Machine-learning estimates, not calculations

ML-estimated r²SCAN+rVV10 run on Pnma MoGe2(001) on Im-3m Cr(100) finished: work of separation per unit area = 3.85 J m⁻²